Machine-learning estimates for known or invented materials:

With ML-r2SCAN, we obtain for YAu2AgAl (space group P4/nmm) an elastic stiffness constant C66 of 32.1 GPa. With ML-r2SCAN, we obtain for SrCa2In6Ni3 (space group Cmcm) an elastic stiffness constant C66 of 34.6 GPa. Calculations on Cs3Ac2NpSe6 (space group C2/m) with ML-r2SCAN+rVV10 yield an elastic stiffness constant C66 of 19.6 GPa. With ML-r2SCAN, we obtain for Bi4CdO9 (space group P2/c) an elastic stiffness constant C66 of 35.3 GPa. Calculations on W3Ru4Mg (space group I4/mmm) with ML-r2SCAN yield an elastic stiffness constant C66 of 140.0 GPa. With ML-r2SCAN, we obtain for Y2ZrSi3Tc15 (space group Imm2) an elastic stiffness constant C66 of 59.5 GPa. Calculations on Zn2TaNbO6 (space group P21/m) with ML-r2SCAN+U yield an elastic stiffness constant C66 of 67.4 GPa. With ML-r2SCAN, we obtain for RhRu2O6 (space group P2_1/c) an elastic stiffness constant C66 of 190.6 GPa. Calculations on KSbP2Se6 (space group P-1) with ML-r2SCAN yield an elastic stiffness constant C66 of 9.3 GPa. With ML-r2SCAN, we obtain for Sr4RhPd (space group C2/c) an elastic stiffness constant C66 of 13.2 GPa. Calculations on Zn3Fe3Ru9Pt (space group P4_2/mmc) with ML-r2SCAN yield an elastic stiffness constant C66 of 96.4 GPa. Calculations on CaAs2 (space group P2_1/m) with ML-r2SCAN+rVV10 yield an elastic stiffness constant C66 of 39.3 GPa. Calculations on Au5GaGe (space group P4/mmm) with ML-r2SCAN yield an elastic stiffness constant C66 of 17.0 GPa. With ML-r2SCAN, we obtain for HfFeCu2PtW2 (space group P-4m2) an elastic stiffness constant C66 of 79.4 GPa. Calculations on NiAsO4 (space group Pnma) with ML-r2SCAN+U yield an elastic stiffness constant C66 of 51.5 GPa. With ML-r2SCAN, we obtain for W2Co3Au (space group P-1) an elastic stiffness constant C66 of 107.1 GPa. With ML-r2SCAN, we obtain for Ba4Li2Al7O15 (space group Cmmm) an elastic stiffness constant C66 of 51.1 GPa. Calculations on Sn2RuAs6 (space group Pbam) with ML-r2SCAN yield an elastic stiffness constant C66 of 43.9 GPa. Calculations on C12H10CrN2La6 (space group C2/c) with ML-r2SCAN+rVV10 yield an elastic stiffness constant C66 of 33.5 GPa. With ML-r2SCAN+rVV10, we obtain for GeC4N10H10Br2 (space group P-1) an elastic stiffness constant C66 of 9.7 GPa. Calculations on Hf2SbGa (space group Amm2) with ML-r2SCAN yield an elastic stiffness constant C66 of 97.4 GPa. With ML-r2SCAN, we obtain for La7Pb2Te2 (space group Imm2) an elastic stiffness constant C66 of 30.6 GPa. Calculations on Ir2Co3Zn3 (space group Pmmm) with ML-r2SCAN yield an elastic stiffness constant C66 of 108.0 GPa. Calculations on AlCr2Co5Ir12 (space group I4/mcm) with ML-r2SCAN yield an elastic stiffness constant C66 of 182.0 GPa. With ML-r2SCAN, we obtain for La2Ni2Sn2Se (space group C2/m) an elastic stiffness constant C66 of 29.8 GPa. Calculations on BaCa2ZnF8 (space group P-1) with ML-r2SCAN yield an elastic stiffness constant C66 of 26.9 GPa. With ML-r2SCAN+rVV10, we obtain for Tl2PtCl4 (space group P4/mmm) an elastic stiffness constant C66 of 8.8 GPa. Calculations on Mn2NiAl8 (space group P4/mmm) with ML-r2SCAN yield an elastic stiffness constant C66 of 69.7 GPa. With ML-r2SCAN+U, we obtain for NiPO4 (space group Pnma) an elastic stiffness constant C66 of 56.0 GPa. With ML-r2SCAN, we obtain for Al4InGa4CuAg4Bi6 (space group P1) an elastic stiffness constant C66 of 20.0 GPa. Calculations on Y16Co7Pd (space group I-4m2) with ML-r2SCAN yield an elastic stiffness constant C66 of 20.5 GPa. Calculations on Sc2CoPtGa10 (space group P4/mmm) with ML-r2SCAN yield an elastic stiffness constant C66 of 40.3 GPa.